Machine-learning estimates for possibly hypothetical materials:

* BaHgF4 (I41/a): ML-DFT-r2SCAN effective mass of holes in the a–b plane 9.1 m₀
* Ge2 La7 Pt1 Se1 Te1 (P-6, no. 174): ML-DFT-r2SCAN imaginary dielectric function ε2 (interband only) at 2 eV 11.3
* BaSr8Pt7O23 (P21/m), at 300 K: ML-DFT-r2SCAN heat-capacity-weighted anharmonic linewidth (% of frequency) 2.79
* Cu3 Ti1 (P312, no. 149): ML-DFT-r2SCAN optical absorption per unit volume of a small spherical particle in water between 700 and 1350 nm 4.80 μm²/μm³
* Mn1 Ni1 O2 (C2/m, no. 12): ML-r2SCANh energy advantage of parallel spin alignment over the best alternative arrangement -86 meV per magnetic atom
* CaCrN3 (Cmcm): ML-DFT-r2SCAN optical absorption per unit volume of a small spherical particle in water between 400 and 700 nm 18.7 μm²/μm³
* Sr2Ag3Te4 (Fmmm): ML-r2SCAN+rVV10 ħω_p,min 0.89 eV
* Ge1 Ir3 La1 Ni2 (R3m, no. 160): ML-DFT-r2SCAN electron spin polarisation at εF -15 %
* Cu2 Ga1 Ti1 (Fm-3m, no. 225): ML-DFT-r2SCAN V/N 13.3 Å³/atom
* Hf2InB2 (Cmmm): ML-DFT-r2SCAN optical absorption per unit volume of a small spherical particle in water between 400 and 700 nm 12.1 μm²/μm³
* Ba3GaCrO6 (R-3c), at 300 K: ML-r2SCAN+U heat-capacity-weighted anharmonic linewidth (% of frequency) 2.81
* Mg6 Pd1 Sr5 (P2_1/m, no. 11): ML-DFT-r2SCAN T_vis of a 10 nm film 45.8 %
* Cu2 In1 Pd5 (R3, no. 146): ML-DFT-r2SCAN electronic density of states at the Fermi level N(EF) 0.412 per eV per atom
* Mg1 S14 Sc6 Si2 (P3, no. 143): ML-DFT-r2SCAN Fröhlich electron-phonon coupling parameter for holes 1.92
* Hf1 Sr1 Zn1 (I4/mmm, no. 139): ML-DFT-r2SCAN mass density 6.61 g/cm^3
* Co2 Si7 Y3 (Cmmm, no. 65): ML-DFT-r2SCAN negative ratio of transverse to axial strain 0.253